Estimates, from a fitted model

ML-estimated highest Γ-point phonon frequency [cm^-1]
ErGaAs2: 234
Li$_{1.06}$Mn$_{3}$Ni$_{1.94}$O$_{8}$: 680
SrCdAs$_{2}$: 203
NaAuO$_{5}$: 972
Si2PS2N3: 1260
Fe$_{0.11}$Co$_{0.89}$Sb$_{2}$O$_{4}$: 727
Cs2CuF4: 490
Y4Al3SmO12: 792